A fitted model's guesses for known or invented materials (not calculations)

Calculations on amorphous 45.7CaO-45.7SiO₂-8.7B₂O₃ (mol%) with ML-r2SCAN with HSE06's shift (remark: a learned potential made the glass; this method failed a lab check) yield an estimated optical band gap Eg from the Tauc plot of 6.5 eV.
Calculations on hexagonal KSc₃O₅ in No. 187 with ML-r2SCANh yield an electronic dielectric constant of 3.7.
Calculations on orthorhombic Cs₂PoS₂ in No. 36 with ML-r2SCAN and r2SCAN+rVV10 yield an electronic dielectric constant of 5.3.
With ML-r²SCAN, we obtain for monoclinic Gd₃B₂O₈ in No. 8 an estimated band gap of 0.3 eV.
With ML-r²SCAN, we obtain for the orthorhombic NaCuSe₂ (120) surface in No. 58 a surface energy γ of 0.3 J m⁻².
With ML-DD-RSH-CAM, we obtain for a phosphorus-on-sulfur substitution (P_S) in tetragonal Mg₂Cd₃TeS₄ in No. 119 (remark: further charges may be stable) a (0/−) level relative to the valence band maximum of 0.7 eV.
Calculations on amorphous Si33Sr33Al24V10 oxide with ML-r²SCAN (remark: a learned potential made the glass) yield an estimated E_gap (incl. tail states) of 3.5 eV.
With ML-r²SCAN, we obtain for YIr on CdSe(0001) an interface energy of -0.8 J m⁻².
Calculations on cubic Cd₃₀TiSe₃₂ in No. 215 with ML-HSE06 yield an electronic dielectric constant of 6.1.
Calculations on orthorhombic Cd₂Ag₄SnGeSe₈ in No. 59 with ML-r2SCAN and r2SCAN+rVV10 yield a static dielectric constant κ of 11.
With ML-r²SCAN, we obtain for the (11-20) surface of Li2Pd2Cu15 in R-3m a surface energy γ of 1.5 J m⁻².
Calculations on monolayer ZrS2 on RhTe2 with ML-r2SCAN+rVV10 with HSE06 band edges (remark: this method failed a lab check) yield an n-type SBH of 0.3 eV.
Calculations on a Ru₃Ta electrode on SiO₂ with ML-r²SCAN (remark: a learned potential made the glass; this method failed a lab check) yield an effective workfunction Φ_eff of 4.2 eV.
With ML-r²SCAN, we obtain for Hf4TeO10 in I-42d a me* of 1.5 m_0.
Calculations on a silicon-on-radium antisite (Si_Ra) in triclinic RaBaSiO₄ in No. 2 with ML-DD-RSH-CAM (remark: further charges may be stable) yield a (0/−) level relative to the valence band maximum of 6.2 eV.
With ML-r2SCAN+rVV10 and HSE06, we obtain for triclinic AgVIn₂O₆ in No. 1 an electronic dielectric constant of 5.0.